Estimates, from a fitted model

# ML-estimated forbidden gap [eV]; ML-estimated Debye characteristic temperature [K]; ML-estimated rigidity modulus [GPa]
Li<sub>4</sub>Mg<sub>0.8</sub>Cd<sub>0.2</sub>Si<sub>2</sub>S<sub>6</sub> | 3.7 370 22
Gd<sub>2</sub>Te<sub>0.4</sub>S<sub>0.6</sub>O<sub>2</sub> | 3.1 310 51
ReTeSe | 0.80 240 45
K2Cd2ICl5 | 4.2 180 10
Rb<sub>2</sub>CdSi<sub>3</sub>Se<sub>8</sub> | 2.8 170 11
LiGaSi1.75Sn0.25O6 (C2/c) | 6.2 620 67
Hf0.4Ti0.6Se2 | 0.24 210 23
Sr<sub>4</sub>BiN<sub>3</sub>O | 1.1 290 35